Calculated results with some random noise added

Formula; Space group; Case; Method; Remark; Result
wurtzite AlN; P63mc; C diffusing interstitially, charge state -2; approximate r2SCAN; In r2SCAN a form with the displaced host atom further from the guest, or the host further rearranged, lies up to 0.1 eV below the lowest compact form; ΔEm for 3D migration 1.5 eV
4H-SiC; -; Ti-for-Si substitution complexed with a Mg-for-Si substitution (TiSi–MgSi); approximate HSE06; -; E_bind for Mg_{Si}^× + Ti_{Si}^× -> (Mg_{Si}-Ti_{Si})^× (energy released on pairing) 0.13 eV
wurtzite GaN; P63mc; missing N atom complexed with a P-for-N substitution (VN–PN); approximate HSE06; -; charge-state transition level (+/3+) referenced to the VBM -0.11 eV
α-Al2O3; R-3c; Ga on Al's site next to Zn on Al's site; approximate HSE06; "some electrons of Ga_Al–Zn_Al(-3) may be the host's own; some electrons of Ga_Al(-2) may be the host's own"; E_bind for Ga_{Al}′′ + Zn_{Al}′ -> (Ga_{Al}-Zn_{Al})′′′ (energy released on pairing) -0.82 eV
monoclinic HfO2; P21/c; interstitial H next to interstitial N; approximate HSE06; "the host may rearrange around H_i–N_i(-4); H_i–N_i(-4) may not be converged; H_i–N_i can rearrange into a lower defect; N_i(-3) can rearrange into a lower defect; the host may rearrange around N_i(-3); N_i can rearrange into a lower defect"; E_bind for Fermi level at the conduction band minimum (energy released on pairing) -0.2 eV
HfZrO4; Pc; N on O's site next to N on O's site, an ordered alloy; approximate HSE06; -; charge-state transition level (2+/3+) under the CBM 3.65 eV
alpha-quartz SiO2; -; Sn-for-Si substitution complexed with an Al-for-Si substitution (SnSi–AlSi); approximate HSE06; -; E_bind for Al_{Si}^× + Sn_{Si}^× -> (Al_{Si}-Sn_{Si})^× (energy released on pairing) 0.5 eV